Machine-learning estimates for known or invented materials (not simulated directly)

Calculations on BAs(001) contacted by Ir2Si with ML-DFT-r2SCAN yield an interface energy of 1.0 J/m².